Predictions of a model fitted to DFT for real and hypothetical materials

Calculations on the Ga<sub>0.125</sub>In<sub>0.875</sub>As/In<sub>0.5</sub>Ga<sub>0.5</sub>As<sub>0.75</sub>Sb<sub>0.25</sub> interface, (110) orientation, at the in-plane lattice constant of In<sub>0.3125</sub>Ga<sub>0.6875</sub>As with ML-HSE06 + spin-orbit coupling (remark: this method failed a lab check) yield a ΔE<sub>c</sub> (In<sub>0.5</sub>Ga<sub>0.5</sub>As<sub>0.75</sub>Sb<sub>0.25</sub> relative to In<sub>0.875</sub>Ga<sub>0.125</sub>As) of 0.26 eV.

With ML-HSE06 + spin-orbit coupling, we obtain for the ZnO/Ga<sub>0.8125</sub>In<sub>0.1875</sub>N interface, (0001) orientation, at the in-plane lattice constant of GaN (remark: this method failed a lab check) a ΔE<sub>c</sub> (In<sub>0.1875</sub>Ga<sub>0.8125</sub>N relative to ZnO) of -0.18 eV.

Calculations on the Ga<sub>0.375</sub>In<sub>0.625</sub>As/Al<sub>0.6875</sub>In<sub>0.3125</sub>As interface, (001) orientation, at the in-plane lattice constant of GaSb with ML-HSE06 + spin-orbit coupling (remark: this method failed a lab check) yield a ΔE<sub>c</sub> (In<sub>0.3125</sub>Al<sub>0.6875</sub>As relative to In<sub>0.625</sub>Ga<sub>0.375</sub>As) of 0.84 eV.

Calculations on the AlSb/In<sub>0.1875</sub>Al<sub>0.3125</sub>Ga<sub>0.5</sub>Sb interface, (110) orientation, at the in-plane lattice constant of InP with ML-HSE06 + spin-orbit coupling (remark: this method failed a lab check) yield a ΔE<sub>c</sub> (In<sub>0.1875</sub>Al<sub>0.3125</sub>Ga<sub>0.5</sub>Sb relative to AlSb) of 0.01 eV.

With ML-HSE06 + spin-orbit coupling, we obtain for the Si/Ge<sub>0.03125</sub>Si<sub>0.96875</sub> interface, (001) orientation, at the in-plane lattice constant of Ge (remark: this method failed a lab check) a ΔE<sub>c</sub> (Si<sub>0.96875</sub>Ge<sub>0.03125</sub> relative to Si) of 0.02 eV.

With ML-HSE06 + spin-orbit coupling, we obtain for the Al<sub>0.6875</sub>In<sub>0.3125</sub>P/Sn<sub>0.125</sub>Ge<sub>0.875</sub> interface, (110) orientation, at the in-plane lattice constant of Ge (remark: this method failed a lab check) a ΔE<sub>c</sub> (Ge<sub>0.875</sub>Sn<sub>0.125</sub> relative to In<sub>0.3125</sub>Al<sub>0.6875</sub>P) of -0.22 eV.

Calculations on Hg0.1875Cd0.8125Se/AlAs0.5Sb0.5 on Hg0.3125Cd0.6875Se(110) with ML-HSE06 + spin-orbit coupling (remark: this method failed a lab check) yield a ΔE<sub>c</sub> (AlAs<sub>0.5</sub>Sb<sub>0.5</sub> relative to Hg<sub>0.1875</sub>Cd<sub>0.8125</sub>Se) of 1.16 eV.

Calculations on the GaP<sub>0.1875</sub>As<sub>0.8125</sub>/Ge<sub>0.875</sub>Si<sub>0.125</sub> interface, (110) orientation, at the in-plane lattice constant of GaAs with ML-HSE06 + spin-orbit coupling (remark: this method failed a lab check) yield a ΔE<sub>c</sub> (Si<sub>0.125</sub>Ge<sub>0.875</sub> relative to GaAs<sub>0.8125</sub>P<sub>0.1875</sub>) of -0.09 eV.

With ML-HSE06 + spin-orbit coupling, we obtain for the Al<sub>0.8125</sub>Ga<sub>0.1875</sub>As<sub>0.75</sub>Sb<sub>0.25</sub>/Zn<sub>0.375</sub>Mg<sub>0.625</sub>S<sub>0.5625</sub>Te<sub>0.4375</sub> interface, (001) orientation, at the in-plane lattice constant of InP<sub>0.875</sub>Sb<sub>0.125</sub> (remark: this method failed a lab check) a ΔE<sub>c</sub> (Zn<sub>0.375</sub>Mg<sub>0.625</sub>S<sub>0.5625</sub>Te<sub>0.4375</sub> relative to Al<sub>0.8125</sub>Ga<sub>0.1875</sub>As<sub>0.75</sub>Sb<sub>0.25</sub>) of 0.15 eV.

With ML-HSE06 + spin-orbit coupling, we obtain for the Ga<sub>0.5</sub>In<sub>0.5</sub>P/In<sub>0.3125</sub>Al<sub>0.6875</sub>As<sub>0.5625</sub>Sb<sub>0.4375</sub> interface, (001) orientation, at the in-plane lattice constant of InAs (remark: this method failed a lab check) a ΔE<sub>c</sub> (In<sub>0.3125</sub>Al<sub>0.6875</sub>As<sub>0.5625</sub>Sb<sub>0.4375</sub> relative to In<sub>0.5</sub>Ga<sub>0.5</sub>P) of 0.60 eV.

Calculations on the GaSb/In<sub>0.25</sub>Al<sub>0.75</sub>As<sub>0.1875</sub>Sb<sub>0.8125</sub> interface, (001) orientation, at the in-plane lattice constant of InAs with ML-HSE06 + spin-orbit coupling (remark: this method failed a lab check) yield a ΔE<sub>c</sub> (In<sub>0.25</sub>Al<sub>0.75</sub>As<sub>0.1875</sub>Sb<sub>0.8125</sub> relative to GaSb) of 0.41 eV.

Calculations on the In<sub>0.1875</sub>Al<sub>0.125</sub>Ga<sub>0.6875</sub>Sb/Al<sub>0.75</sub>In<sub>0.25</sub>Sb interface, (001) orientation, at the in-plane lattice constant of In<sub>0.3125</sub>Ga<sub>0.6875</sub>Sb with ML-HSE06 + spin-orbit coupling (remark: this method failed a lab check) yield a ΔE<sub>c</sub> (In<sub>0.25</sub>Al<sub>0.75</sub>Sb relative to In<sub>0.1875</sub>Al<sub>0.125</sub>Ga<sub>0.6875</sub>Sb) of 0.64 eV.

With ML-HSE06 + spin-orbit coupling, we obtain for the Ge<sub>0.71875</sub>Si<sub>0.28125</sub>/InP interface, (001) orientation, at the in-plane lattice constant of GaAs (remark: this method failed a lab check) a ΔE<sub>c</sub> (InP relative to Si<sub>0.28125</sub>Ge<sub>0.71875</sub>) of -0.07 eV.

With ML-HSE06 + spin-orbit coupling, we obtain for the Al<sub>0.4375</sub>In<sub>0.5625</sub>P/AlP<sub>0.0625</sub>As<sub>0.9375</sub> interface, (001) orientation, at the in-plane lattice constant of GaAs (remark: this method failed a lab check) a ΔE<sub>c</sub> (AlAs<sub>0.9375</sub>P<sub>0.0625</sub> relative to In<sub>0.5625</sub>Al<sub>0.4375</sub>P) of -0.09 eV.

With ML-HSE06 + spin-orbit coupling, we obtain for the AlSb<sub>0.875</sub>As<sub>0.125</sub>/Ga<sub>0.0625</sub>Al<sub>0.9375</sub>Sb interface, (001) orientation, at the in-plane lattice constant of InAs (remark: this method failed a lab check) a ΔE<sub>c</sub> (Al<sub>0.9375</sub>Ga<sub>0.0625</sub>Sb relative to AlAs<sub>0.125</sub>Sb<sub>0.875</sub>) of 0.02 eV.

Calculations on the Ge<sub>0.9375</sub>Si<sub>0.0625</sub>/Sn<sub>0.03125</sub>Si<sub>0.96875</sub> interface, (001) orientation, at the in-plane lattice constant of Ge with ML-HSE06 + spin-orbit coupling (remark: this method failed a lab check) yield a ΔE<sub>c</sub> (Si<sub>0.96875</sub>Sn<sub>0.03125</sub> relative to Si<sub>0.0625</sub>Ge<sub>0.9375</sub>) of -0.72 eV.

Calculations on the In<sub>0.5625</sub>Ga<sub>0.4375</sub>As<sub>0.3125</sub>P<sub>0.6875</sub>/Mg<sub>0.75</sub>Cd<sub>0.25</sub>S interface, (001) orientation, at the in-plane lattice constant of InP with ML-HSE06 + spin-orbit coupling (remark: this method failed a lab check) yield a ΔE<sub>c</sub> (Cd<sub>0.25</sub>Mg<sub>0.75</sub>S relative to In<sub>0.5625</sub>Ga<sub>0.4375</sub>As<sub>0.3125</sub>P<sub>0.6875</sub>) of 0.56 eV.

Calculations on the Hg<sub>0.25</sub>Zn<sub>0.625</sub>Cd<sub>0.125</sub>S/Ge interface, (001) orientation, at the in-plane lattice constant of GaAs with ML-HSE06 + spin-orbit coupling (remark: this method failed a lab check) yield a ΔE<sub>c</sub> (Ge relative to Hg<sub>0.25</sub>Zn<sub>0.625</sub>Cd<sub>0.125</sub>S) of 0.34 eV.

Calculations on the GaAs/MgSe interface, (110) orientation, at the in-plane lattice constant of InP with ML-HSE06 + spin-orbit coupling (remark: this method failed a lab check) yield a ΔE<sub>c</sub> (MgSe relative to GaAs) of 0.93 eV.

Calculations on the Al<sub>0.1875</sub>Ga<sub>0.8125</sub>P<sub>0.875</sub>Sb<sub>0.125</sub>/Ga<sub>0.625</sub>Al<sub>0.375</sub>As interface, (110) orientation, at the in-plane lattice constant of AlP with ML-HSE06 + spin-orbit coupling (remark: this method failed a lab check) yield a ΔE<sub>c</sub> (Al<sub>0.375</sub>Ga<sub>0.625</sub>As relative to Al<sub>0.1875</sub>Ga<sub>0.8125</sub>P<sub>0.875</sub>Sb<sub>0.125</sub>) of -0.05 eV.

Calculations on Hg0.6875Mg0.3125Te/Hg0.625Zn0.375Te on CdTe(001) with ML-HSE06 + spin-orbit coupling (remark: this method failed a lab check) yield a ΔE<sub>c</sub> (Hg<sub>0.625</sub>Zn<sub>0.375</sub>Te relative to Hg<sub>0.6875</sub>Mg<sub>0.3125</sub>Te) of -0.08 eV.

With ML-HSE06 + spin-orbit coupling, we obtain for Cd0.0625Mg0.9375Se/GaP on InP(110) (remark: this method failed a lab check) a ΔE<sub>c</sub> (GaP relative to Cd<sub>0.0625</sub>Mg<sub>0.9375</sub>Se) of -0.68 eV.

Calculations on GaAs/GaAs0.375P0.625 on AlAs0.25P0.75(001) with ML-HSE06 + spin-orbit coupling (remark: this method failed a lab check) yield a ΔE<sub>c</sub> (GaAs<sub>0.375</sub>P<sub>0.625</sub> relative to GaAs) of 0.17 eV.

With ML-HSE06 + spin-orbit coupling, we obtain for the Ga<sub>0.6875</sub>Al<sub>0.3125</sub>As/Al<sub>0.5625</sub>In<sub>0.4375</sub>As interface, (001) orientation, at the in-plane lattice constant of In<sub>0.375</sub>Ga<sub>0.625</sub>As (remark: this method failed a lab check) a ΔE<sub>c</sub> (In<sub>0.4375</sub>Al<sub>0.5625</sub>As relative to Al<sub>0.3125</sub>Ga<sub>0.6875</sub>As) of 0.07 eV.

Calculations on the Al<sub>0.1875</sub>Ga<sub>0.8125</sub>As<sub>0.75</sub>Sb<sub>0.25</sub>/Mg<sub>0.3125</sub>Hg<sub>0.6875</sub>S interface, (110) orientation, at the in-plane lattice constant of ZnSe<sub>0.75</sub>Te<sub>0.25</sub> with ML-HSE06 + spin-orbit coupling (remark: this method failed a lab check) yield a ΔE<sub>c</sub> (Hg<sub>0.6875</sub>Mg<sub>0.3125</sub>S relative to Al<sub>0.1875</sub>Ga<sub>0.8125</sub>As<sub>0.75</sub>Sb<sub>0.25</sub>) of -0.90 eV.

With ML-HSE06 + spin-orbit coupling, we obtain for the Ga<sub>0.125</sub>Al<sub>0.875</sub>Sb/Al<sub>0.3125</sub>Ga<sub>0.6875</sub>As<sub>0.125</sub>Sb<sub>0.875</sub> interface, (001) orientation, at the in-plane lattice constant of InAs (remark: this method failed a lab check) a ΔE<sub>c</sub> (Al<sub>0.3125</sub>Ga<sub>0.6875</sub>As<sub>0.125</sub>Sb<sub>0.875</sub> relative to Al<sub>0.875</sub>Ga<sub>0.125</sub>Sb) of -0.26 eV.

Calculations on GaAs0.4375P0.5625/In0.4375Ga0.5625As0.8125P0.1875 on Si(001) with ML-HSE06 + spin-orbit coupling (remark: this method failed a lab check) yield a ΔE<sub>c</sub> (In<sub>0.4375</sub>Ga<sub>0.5625</sub>As<sub>0.8125</sub>P<sub>0.1875</sub> relative to GaAs<sub>0.4375</sub>P<sub>0.5625</sub>) of -0.36 eV.

With ML-HSE06 + spin-orbit coupling, we obtain for the Ga<sub>0.125</sub>In<sub>0.875</sub>As/Al<sub>0.5</sub>In<sub>0.5</sub>As interface, (001) orientation, at the in-plane lattice constant of GaSb (remark: this method failed a lab check) a ΔE<sub>c</sub> (In<sub>0.5</sub>Al<sub>0.5</sub>As relative to In<sub>0.875</sub>Ga<sub>0.125</sub>As) of 0.63 eV.

Calculations on the In<sub>0.8125</sub>Ga<sub>0.1875</sub>As<sub>0.5</sub>P<sub>0.5</sub>/Cd<sub>0.8125</sub>Hg<sub>0.1875</sub>S interface, (110) orientation, at the in-plane lattice constant of InP with ML-HSE06 + spin-orbit coupling (remark: this method failed a lab check) yield a ΔE<sub>c</sub> (Hg<sub>0.1875</sub>Cd<sub>0.8125</sub>S relative to In<sub>0.8125</sub>Ga<sub>0.1875</sub>As<sub>0.5</sub>P<sub>0.5</sub>) of -0.22 eV.

With ML-HSE06 + spin-orbit coupling, we obtain for the MgTe<sub>0.125</sub>S<sub>0.875</sub>/In<sub>0.125</sub>Al<sub>0.625</sub>Ga<sub>0.25</sub>As<sub>0.375</sub>Sb<sub>0.625</sub> interface, (001) orientation, at the in-plane lattice constant of InP (remark: this method failed a lab check) a ΔE<sub>c</sub> (In<sub>0.125</sub>Al<sub>0.625</sub>Ga<sub>0.25</sub>As<sub>0.375</sub>Sb<sub>0.625</sub> relative to MgS<sub>0.875</sub>Te<sub>0.125</sub>) of 0.05 eV.

With ML-HSE06 + spin-orbit coupling, we obtain for the InP<sub>0.1875</sub>As<sub>0.8125</sub>/Al<sub>0.25</sub>Ga<sub>0.75</sub>As<sub>0.125</sub>Sb<sub>0.875</sub> interface, (110) orientation, at the in-plane lattice constant of InSb (remark: this method failed a lab check) a ΔE<sub>c</sub> (Al<sub>0.25</sub>Ga<sub>0.75</sub>As<sub>0.125</sub>Sb<sub>0.875</sub> relative to InAs<sub>0.8125</sub>P<sub>0.1875</sub>) of 0.72 eV.

Calculations on the GaSb/Cd<sub>0.8125</sub>Zn<sub>0.1875</sub>Se interface, (110) orientation, at the in-plane lattice constant of Si<sub>0.95</sub>Ge<sub>0.05</sub> with ML-HSE06 + spin-orbit coupling (remark: this method failed a lab check) yield a ΔE<sub>c</sub> (Zn<sub>0.1875</sub>Cd<sub>0.8125</sub>Se relative to GaSb) of -0.34 eV.